β-(Al0.375Ga0.625)2O3/β-Al1.25In0.5Ga0.25O3 on a (−201) β-Al0.75In0.5Ga0.75O3 substrate by an ML model of a dielectric-dependent hybrid + spin-orbit coupling (remark: this method failed a lab check) -> valence band step from β-Al1.25In0.5Ga0.25O3 to β-Al0.75Ga1.25O3 -0.1 eV
NaNbO3/AgSbO3 on SrTiO3(001) by an ML model of a dielectric-dependent hybrid + spin-orbit coupling (remark: this method failed a lab check) -> valence band step from AgSbO3 to NaNbO3 -0.8 eV
potassium metaantimonate/Ba0.5Pb0.5TiO3 on a (001) BaTiO3 substrate by an ML model of a dielectric-dependent hybrid + spin-orbit coupling (remark: this method failed a lab check) -> valence band step from Ba0.5Pb0.5TiO3 to KSbO3 -1.2 eV
potassium niobate/Ba0.5Pb0.5TiO3 on a (001) SrTiO3 substrate by an ML model of a dielectric-dependent hybrid + spin-orbit coupling (remark: this method failed a lab check) -> valence band step from Ba0.5Pb0.5TiO3 to KNbO3 -1.0 eV
β-(Al0.625Ga0.375)2O3/β-(Al0.375Ga0.625)2O3 on a (001) β-AlGaO3 substrate by an ML model of a dielectric-dependent hybrid + spin-orbit coupling (remark: this method failed a lab check) -> valence band step from β-Al0.75Ga1.25O3 to β-Al1.25Ga0.75O3 -0.1 eV
β-Al0.5In0.25Ga1.25O3/β-Al1.5In0.25Ga0.25O3 on a (010) β-Ga2O3 substrate by an ML model of a dielectric-dependent hybrid + spin-orbit coupling (remark: this method failed a lab check) -> valence band step from β-Al1.5In0.25Ga0.25O3 to β-Al0.5In0.25Ga1.25O3 0.3 eV
β-Al0.75In0.5Ga0.75O3/β-(Al0.125Ga0.875)2O3 on a (010) β-In0.25Ga1.75O3 substrate by an ML model of a dielectric-dependent hybrid + spin-orbit coupling (remark: this method failed a lab check) -> valence band step from β-Al0.25Ga1.75O3 to β-Al0.75In0.5Ga0.75O3 0.0 eV
SrSn0.5Ti0.5O3/lead hafnate on a (001) CaZr0.5Ge0.5O3 substrate by an ML model of a dielectric-dependent hybrid + spin-orbit coupling (remark: this method failed a lab check) -> valence band step from PbHfO3 to SrSn0.5Ti0.5O3 -1.3 eV
β-Lu0.75In0.25GaO3/β-In0.25Ga1.75O3 on β-Al0.75In0.5Ga0.75O3(−201) by an ML model of a dielectric-dependent hybrid + spin-orbit coupling (remark: this method failed a lab check) -> valence band step from β-In0.25Ga1.75O3 to β-Lu0.75In0.25GaO3 0.3 eV
β-(In0.25Ga0.75)2O3/β-Al0.25In0.25Ga1.5O3 on a (−201) β-Al0.5Ga1.5O3 substrate by an ML model of a dielectric-dependent hybrid + spin-orbit coupling (remark: this method failed a lab check) -> valence band step from β-Al0.25In0.25Ga1.5O3 to β-In0.5Ga1.5O3 0.2 eV
Ba0.5Sr0.5Hf0.25Sn0.75O3/lead titanate on a (001) SrZr0.75Hf0.25O3 substrate by an ML model of a dielectric-dependent hybrid + spin-orbit coupling (remark: this method failed a lab check) -> valence band step from PbTiO3 to Ba0.5Sr0.5Hf0.25Sn0.75O3 -1.6 eV
BaTiO3/LaScO3 on Ba0.5Sr0.5Hf0.5Sn0.5O3(001) by an ML model of a dielectric-dependent hybrid + spin-orbit coupling (remark: this method failed a lab check) -> valence band step from LaScO3 to BaTiO3 0.4 eV